Estimates for ideal, clean interfaces

Within surrogate r2SCAN+rVV10, hexagonal LaZn5(10-10) on hexagonal Cr2AlC(10-10) is found to have an ideal work of separation (W_sep) of 2.1 J m-2.
Within surrogate r2SCAN+rVV10, Fd-3m Ti2C(111) on Pm-3m Cu3Au(111) is found to have an ideal work of separation (W_sep) of 4.1 J m-2.
Within surrogate r2SCAN+rVV10, Cmcm TaB(001) on P63/mmc Co(10-10) is found to have an ideal work of separation (W_sep) of 4.2 J m-2.
Within surrogate r2SCAN+rVV10, cubic YbHg(110) on tetragonal CuGaS2(110) (remark: this method failed a lab check: work of separation) is found to have an ideal work of separation (W_sep) of 1.8 J m-2.
Fm-3m InTe(100) on Cmcm ScGe2(010) was studied in surrogate r2SCAN+rVV10, where its ideal work of separation (W_sep) equals 1.2 J m-2.
trigonal ZrTe2(0001) on α-Ti3SiC2(0001) was studied in surrogate r2SCAN+rVV10, where its ideal work of separation (W_sep) equals 2.2 J m-2.
Within surrogate r2SCAN+rVV10, cubic ZrO2(110) on tetragonal NiSi3P4(102) is found to have an ideal work of separation (W_sep) of 1.8 J m-2.
Pm-3m TbHg(100) on Fm-3m ZrO2(110) was studied in surrogate r2SCAN+rVV10 (remark: this method failed a lab check: work of separation), where its ideal work of separation (W_sep) equals 2.1 J m-2.
Within surrogate r2SCAN+rVV10, Fd-3m LuIr2(100) on P63/mmc SrCuAs(10-10) (remark: this method failed a lab check: work of separation) is found to have an ideal work of separation (W_sep) of 2.2 J m-2.
Within surrogate r2SCAN+rVV10, tetragonal TaP(103) on CrB-type TaB(001) is found to have an ideal work of separation (W_sep) of 3.5 J m-2.
Within surrogate r2SCAN+rVV10, tetragonal Ta2B(101) on rock-salt TbTe(100) is found to have an ideal work of separation (W_sep) of 2 J m-2.
Within surrogate r2SCAN+rVV10, Fm-3m Pd(100) on Fm-3m LaMg3(100) is found to have an ideal work of separation (W_sep) of 3.9 J m-2.